Surrogate-model predictions

HfZrO4 (Pc), C on Hf's site next to interstitial K, an ordered alloy / ML-predicted HSE06 / pair binding energy (neutral defects, positive if bound): 2.29 eV
4H-SiC, Ti–Cu complex (Ti_Si–Cu_Si) / ML-HSE06 / pair binding energy ((Cu_Si-Ti_Si)[-2] formed from Cu_Si[-2] + Ti_Si[0], positive if bound): 0.21 eV